Estimates for ideal, clean interfaces

Task: estimate the ML-estimated r2SCAN+rVV10 result for PdCoO₂ (0001) covered by NdCd (111).
Answer: work of separation per unit area 4.43 J m-2

Task: estimate the ML-estimated r2SCAN+rVV10 result for BaMg₂P₂ (0001) covered by MgPd (110) (remark: this method failed a lab check: work of separation).
Answer: work of separation per unit area 1.17 J m-2